compound	method	remark	result
PbZr0.25Ti0.75O3/LaAl0.5Y0.5O3 (substrate: Sr0.5Pb0.5Zr0.5Hf0.5O3(001))	an ML model of a dielectric-dependent hybrid + SOC	this method failed a lab check	valence-band edge of PbZr0.25Ti0.75O3 above that of LaAl0.5Y0.5O3 0.96 eV
PbZr0.25Sn0.75O3/NaNbO3 (substrate: SrZrO3(001))	an ML model of a dielectric-dependent hybrid + SOC	this method failed a lab check	valence-band edge of PbZr0.25Sn0.75O3 above that of NaNbO3 0.26 eV
AgNbO3/LaScO3 on CaHfO3(001)	an ML model of a dielectric-dependent hybrid + SOC	this method failed a lab check	valence-band edge of AgNbO3 above that of LaScO3 0.85 eV
LaInO3/SrZr0.5Ge0.5O3 (substrate: La0.5Bi0.5InO3(001))	an ML model of a dielectric-dependent hybrid + SOC	this method failed a lab check	valence-band edge of LaInO3 above that of SrZr0.5Ge0.5O3 0.41 eV
β-(Al0.75In0.25)2O3/β-Al0.75In0.25GaO3 (substrate: β-Ga2O3(001))	an ML model of a dielectric-dependent hybrid + SOC	this method failed a lab check	valence-band edge of β-Al1.5In0.5O3 above that of β-Al0.75In0.25GaO3 -0.24 eV
β-Al1.5In0.25Ga0.25O3/β-AlGaO3 (substrate: β-Al0.5In0.5GaO3(001))	an ML model of a dielectric-dependent hybrid + SOC	this method failed a lab check	valence-band edge of β-Al1.5In0.25Ga0.25O3 above that of β-AlGaO3 -0.19 eV
β-Al0.75In0.25GaO3/β-Al1.25Ga0.75O3 on β-Ga2O3(−201)	an ML model of a dielectric-dependent hybrid + SOC	this method failed a lab check	valence-band edge of β-Al0.75In0.25GaO3 above that of β-Al1.25Ga0.75O3 0.34 eV
β-Al1.5In0.25Ga0.25O3/β-Al0.5In0.25Ga1.25O3 (substrate: β-Al0.5Ga1.5O3(001))	an ML model of a dielectric-dependent hybrid + SOC	this method failed a lab check	valence-band edge of β-Al1.5In0.25Ga0.25O3 above that of β-Al0.5In0.25Ga1.25O3 -0.36 eV
K0.5Ag0.5Ta0.5Nb0.5O3/KNbO3 (substrate: PbSnO3(001))	an ML model of a dielectric-dependent hybrid + SOC	this method failed a lab check	valence-band edge of K0.5Ag0.5Ta0.5Nb0.5O3 above that of KNbO3 0.07 eV
PbZrO3/LaAl0.25Y0.75O3 on LaScO3(001)	an ML model of a dielectric-dependent hybrid + SOC	this method failed a lab check	valence-band edge of PbZrO3 above that of LaAl0.25Y0.75O3 0.76 eV
β-Al1.5In0.25Ga0.25O3/β-Al0.5In0.25Ga1.25O3 on β-Al0.75In0.5Ga0.75O3(−201)	an ML model of a dielectric-dependent hybrid + SOC	this method failed a lab check	valence-band edge of β-Al1.5In0.25Ga0.25O3 above that of β-Al0.5In0.25Ga1.25O3 -0.34 eV
β-In0.25Ga1.75O3/β-Al0.75In0.5Ga0.75O3 on β-AlGaO3(010)	an ML model of a dielectric-dependent hybrid + SOC	this method failed a lab check	valence-band edge of β-In0.25Ga1.75O3 above that of β-Al0.75In0.5Ga0.75O3 -0.09 eV
LaLu0.75Y0.25O3/BaTiO3 (substrate: KNbO3(001))	an ML model of a dielectric-dependent hybrid + SOC	this method failed a lab check	valence-band edge of LaLu0.75Y0.25O3 above that of BaTiO3 0.17 eV
SrSnO3/La0.5Y0.5ScO3 (substrate: BaSn0.25Ti0.75O3(001))	an ML model of a dielectric-dependent hybrid + SOC	this method failed a lab check	valence-band edge of SrSnO3 above that of La0.5Y0.5ScO3 -0.74 eV
β-(Al0.625Ga0.375)2O3/β-(Al0.375Ga0.625)2O3 (substrate: β-Al1.5Ga0.5O3(001))	an ML model of a dielectric-dependent hybrid + SOC	this method failed a lab check	valence-band edge of β-Al1.25Ga0.75O3 above that of β-Al0.75Ga1.25O3 -0.14 eV
β-Ga2O3/β-(Al0.625Ga0.375)2O3 (substrate: β-Ga2O3(−201))	an ML model of a dielectric-dependent hybrid + SOC	this method failed a lab check	valence-band edge of β-Ga2O3 above that of β-Al1.25Ga0.75O3 0.27 eV
PbTiO3/K0.5Na0.5NbO3 on Sr0.5Ca0.5SnO3(001)	an ML model of a dielectric-dependent hybrid + SOC	this method failed a lab check	valence-band edge of PbTiO3 above that of K0.5Na0.5NbO3 0.98 eV
CaZrO3/LaIn0.5Lu0.5O3 (substrate: SrHf0.5Sn0.5O3(001))	an ML model of a dielectric-dependent hybrid + SOC	this method failed a lab check	valence-band edge of CaZrO3 above that of LaIn0.5Lu0.5O3 -0.83 eV
β-(Al0.75Ga0.25)2O3/β-(Al0.625Ga0.375)2O3 (substrate: β-Ga2O3(−201))	an ML model of a dielectric-dependent hybrid + SOC	this method failed a lab check	valence-band edge of β-Al1.5Ga0.5O3 above that of β-Al1.25Ga0.75O3 -0.09 eV
PbTiO3/Ba0.5Sr0.5Hf0.25Ti0.75O3 (substrate: NdGaO3(001))	an ML model of a dielectric-dependent hybrid + SOC	this method failed a lab check	valence-band edge of PbTiO3 above that of Ba0.5Sr0.5Hf0.25Ti0.75O3 1.22 eV
BaSn0.5Ti0.5O3/BiAlO3 (substrate: LSAT(001))	an ML model of a dielectric-dependent hybrid + SOC	this method failed a lab check	valence-band edge of BaSn0.5Ti0.5O3 above that of BiAlO3 -0.85 eV
CaSnO3/Ba0.5Ca0.5ZrO3 on PbSn0.5Ti0.5O3(001)	an ML model of a dielectric-dependent hybrid + SOC	this method failed a lab check	valence-band edge of CaSnO3 above that of Ba0.5Ca0.5ZrO3 -0.29 eV
KNbO3/Ba0.5Sr0.5Sn0.75Ge0.25O3 (substrate: SrTiO3(001))	an ML model of a dielectric-dependent hybrid + SOC	this method failed a lab check	valence-band edge of KNbO3 above that of Ba0.5Sr0.5Sn0.75Ge0.25O3 0.24 eV
YLuO3/SrHf0.25Ti0.75O3 (substrate: SrZrO3(001))	an ML model of a dielectric-dependent hybrid + SOC	this method failed a lab check	valence-band edge of YLuO3 above that of SrHf0.25Ti0.75O3 0.11 eV
YGaO3/SrZr0.75Ti0.25O3 (substrate: BiInO3(001))	an ML model of a dielectric-dependent hybrid + SOC	this method failed a lab check	valence-band edge of YGaO3 above that of SrZr0.75Ti0.25O3 0.26 eV
β-(Al0.75Ga0.25)2O3/β-AlGaO3 (substrate: β-Ga2O3(−201))	an ML model of a dielectric-dependent hybrid + SOC	this method failed a lab check	valence-band edge of β-Al1.5Ga0.5O3 above that of β-AlGaO3 -0.18 eV
PbHf0.5Ge0.5O3/Ba0.5Sr0.5Hf0.75Ti0.25O3 (substrate: KNb0.75Sb0.25O3(001))	an ML model of a dielectric-dependent hybrid + SOC	this method failed a lab check	valence-band edge of PbHf0.5Ge0.5O3 above that of Ba0.5Sr0.5Hf0.75Ti0.25O3 1.02 eV
β-AlGaO3/β-(In0.125Ga0.875)2O3 (substrate: β-Al0.25In0.25Ga1.5O3(−201))	an ML model of a dielectric-dependent hybrid + SOC	this method failed a lab check	valence-band edge of β-AlGaO3 above that of β-In0.25Ga1.75O3 -0.24 eV
SrZr0.5Sn0.5O3/LaScO3 on PbSnO3(001)	an ML model of a dielectric-dependent hybrid + SOC	this method failed a lab check	valence-band edge of SrZr0.5Sn0.5O3 above that of LaScO3 -0.67 eV
SrZr0.5Ti0.5O3/LaScO3 on La0.5Y0.5ScO3(001)	an ML model of a dielectric-dependent hybrid + SOC	this method failed a lab check	valence-band edge of SrZr0.5Ti0.5O3 above that of LaScO3 -0.14 eV
β-In0.5Ga1.5O3/β-Al0.25Ga1.75O3 on β-Al0.5In0.5GaO3(010)	an ML model of a dielectric-dependent hybrid + SOC	this method failed a lab check	valence-band edge of β-In0.5Ga1.5O3 above that of β-Al0.25Ga1.75O3 -0.05 eV
Sr0.5Pb0.5Zr0.75Hf0.25O3/YInO3 (substrate: LaIn0.25Y0.75O3(001))	an ML model of a dielectric-dependent hybrid + SOC	this method failed a lab check	valence-band edge of Sr0.5Pb0.5Zr0.75Hf0.25O3 above that of YInO3 0.47 eV